Surrogate-model predictions for real and hypothetical materials.

ML-DFT (r2SCAN) predicts that S$_{40}$Ti$_{39}$ (Cm, no. 8) has an elastic constant (C33) of 254 GPa.

ML-DFT (r2SCAN) predicts that CCs$_{6}$S$_{2}$Se$_{3}$ (C2/m, no. 12) has an elastic constant (C33) of 27 GPa.

ML-DFT (r2SCAN) predicts that Ag$_{2}$BaP$_{2}$Se$_{8}$Sr (Pna2$_{1}$, no. 33) has an elastic constant (C33) of 53 GPa.

ML-DFT (r2SCAN) predicts that Tb3Ce3Zn4Pd4Au4 (P63/mmc) has an elastic constant (C33) of 129 GPa.

ML-DFT (r2SCAN) gives Li3Tl2Co10Cl10 (P212121) an elastic constant (C33) of 51 GPa.

ML-DFT (r2SCAN) gives Ca3Rh2PdZnAl2 (Amm2) an elastic constant (C33) of 102 GPa.

ML-r2SCAN+rVV10 predicts that Ag$_{2}$Al$_{3}$NaSe$_{2}$Te$_{4}$ (C222$_{1}$, no. 20) has an elastic constant (C33) of 56 GPa.

ML-r2SCAN+U gives Zn2MnRuO6 (I4/m) an elastic constant (C33) of 285 GPa.

ML-r2SCAN+U and HSE06 predicts that BaCO4 (P21) has an elastic constant (C33) of 69 GPa.

ML-DFT (r2SCAN) gives Au$_{2}$SrY$_{2}$ (P4/mbm, no. 127) an elastic constant (C33) of 79 GPa.

ML-DFT (r2SCAN) gives GeMg$_{2}$Rh (P2$_{1}$/m, no. 11) an elastic constant (C33) of 107 GPa.

ML-r2SCAN+rVV10 predicts that Nb$_{4}$O$_{18}$Ta$_{3}$Te$_{6}$Ti$_{6}$ (P6$_{3}$/mmc, no. 194) has an elastic constant (C33) of 157 GPa.

ML-r2SCAN+rVV10 gives Am4AsP2N (Cmcm) an elastic constant (C33) of 112 GPa.

ML-DFT (r2SCAN) gives Co$_{2}$RhSn$_{3}$Y$_{3}$ (P$\bar{6}$2m, no. 189) an elastic constant (C33) of 125 GPa.

ML-DFT (r2SCAN) predicts that HfNb5C4 (C2/m) has an elastic constant (C33) of 398 GPa.

ML-DFT (r2SCAN) predicts that CaLa$_{2}$O$_{6}$Rh (P2$_{1}$/c, no. 14) has an elastic constant (C33) of 237 GPa.

ML-DFT (r2SCAN) predicts that B$_{4}$IrMg (Cmmm, no. 65) has an elastic constant (C33) of 444 GPa.

ML-DFT (r2SCAN) gives NNb$_{3}$Se$_{3}$ (Cm, no. 8) an elastic constant (C33) of 190 GPa.

ML-DFT (r2SCAN) predicts that Co$_{6}$MnSc$_{5}$ (Immm, no. 71) has an elastic constant (C33) of 208 GPa.

ML-DFT (r2SCAN) predicts that CoRhZr$_{2}$ (P4/mmm, no. 123) has an elastic constant (C33) of 224 GPa.

ML-DFT (r2SCAN) predicts that AgCrNi$_{2}$ (P4/mmm, no. 123) has an elastic constant (C33) of 186 GPa.

ML-r2SCAN+rVV10 gives Ac$_{2}$InNTi$_{3}$ (Immm, no. 71) an elastic constant (C33) of 116 GPa.

ML-r2SCAN+rVV10 gives Bi$_{3}$Gd$_{2}$O$_{2}$Sr$_{4}$ (I4/mmm, no. 139) an elastic constant (C33) of 90 GPa.

ML-DFT (r2SCAN) predicts that ZrZn2Sn (P4/mmm) has an elastic constant (C33) of 176 GPa.

ML-DFT (r2SCAN) predicts that Sc8Cu9Ag3Au4 (P3) has an elastic constant (C33) of 166 GPa.

ML-DFT (r2SCAN) gives LaPd4Zn8 (I4/mmm) an elastic constant (C33) of 193 GPa.

ML-r2SCAN+rVV10 predicts that IrPdS$_{5}$Zn$_{2}$ (C2, no. 5) has an elastic constant (C33) of 129 GPa.

ML-DFT (r2SCAN) predicts that S$_{2}$Sc$_{3}$Se$_{2}$ (C2/m, no. 12) has an elastic constant (C33) of 125 GPa.

ML-DFT (r2SCAN) predicts that HfNi2Pt (Fdd2) has an elastic constant (C33) of 323 GPa.

ML-DFT (r2SCAN) gives As$_{2}$Sb$_{6}$ScY$_{7}$ (Cmmm, no. 65) an elastic constant (C33) of 131 GPa.

ML-DFT (r2SCAN) gives Ni$_{2}$ScSn$_{5}$ (Immm, no. 71) an elastic constant (C33) of 125 GPa.

ML-DFT (r2SCAN) predicts that Sc8Pd (Imm2) has an elastic constant (C33) of 103 GPa.